All results below come from a machine-learned surrogate that estimates what the named method would give; none is a calculation or measurement. Some random noise has been added.

The ML-estimated r2SCAN prediction for the interface segregation energy of the Re (hcp)/Si (100) interface with substitutional S (remark: an idealized interface) is -2.0 eV.
The ML-estimated r2SCAN number for the segregation energy per atom (most stable interface position minus a position inside the semiconductor) of a single H interstitial sitting between the IrO2 (rutile type) film and the Ge (100) surface (remark: an idealized interface) is -0.9 eV.
The interface segregation energy (lowest-energy interface site minus semiconductor bulk site) obtained with ML-estimated r2SCAN for an interstitial Au atom at the interface of Si (110) with an overlayer of Nb3Pt (remark: an idealized interface) is -2.86 eV.
ML-estimated r2SCAN puts the energy of segregation (dopant at the optimal interface site minus dopant in the semiconductor) for the Mo interstitial at the interface of LaOs2 (relaxed from COD 1537874) on Si (111) (remark: an idealized interface) at -1.62 eV.
Result for Zn on the Si sublattice where HfGe2 meets Si (100) (remark: an idealized interface), ML-estimated r2SCAN level, dopant segregation energy: -1.65 eV.
Based on ML-estimated r2SCAN, the best-site segregation energy for interstitial Pt at the BaSi/Si (100) interface (remark: an idealized interface) is estimated at -3.05 eV.
The ML-estimated r2SCAN result for the bulk-to-interface transfer energy (dopant energy at the best interface site minus that in the semiconductor) of one C atom in place of a host Si atom where Hf5Si3 meets Si (111) (remark: an idealized interface) is -1.7 eV.
The table lists the ML-estimated r2SCAN bulk-to-interface transfer energy (dopant energy at the best interface site minus that in the semiconductor) for Be on a host lattice site where Zr5Ge3 meets Ge (110) (remark: an idealized interface) as -1.13 eV.
If you need the bulk-to-interface segregation energy for the Ir2Si (Co2Si type)/Si (111) heterointerface hosting an extra Fe atom between lattice sites (remark: an idealized interface), ML-estimated r2SCAN gives about -2.1 eV.
For an extra Zn atom between lattice sites placed at the Pb-on-SiGe (110) interface (remark: an idealized interface), ML-estimated r2SCAN gives the segregation energy as -2.0 eV.
ML-estimated r2SCAN interfacial dopant segregation energy for an extra Au atom between lattice sites at the buried interface of a-Hf2La2O7-covered Si (100) (remark: an idealized interface; a learned potential made the glass): -1.6 eV.
Estimated segregation energy (minimum dopant energy over interface sites minus its energy within the semiconductor) for an interstitial Na atom located at the SiGe (100)/ZrVSi boundary (remark: an idealized interface) (ML-estimated r2SCAN): about -0.6 eV.
The ML-estimated r2SCAN prediction for the segregation energy of Au at an interstitial site at an interface site in the Mg (hcp)/Si (111) stack (remark: an idealized interface) is about -3.4 eV.
Here the segregation energy (dopant energy at the best interface site minus that inside the semiconductor) for one B atom in place of a host Si atom at the interface between Nb and Si (100) (remark: an idealized interface) is given by ML-estimated r2SCAN as -1.1 eV.
Method: ML-estimated r2SCAN; property: segregation energy (minimum dopant energy over interface sites minus its energy within the semiconductor); structure: the W/Ge (111) interface with an extra vanadium atom between lattice sites (remark: an idealized interface); value: -3.17 eV.
